Estimates for ideal, clean interfaces

1. PdCoO2(0001) (R-3m) on top of Hf(0001) (P63/mmc): ML-r2SCAN+rVV10 work of separation 6.2 J/m²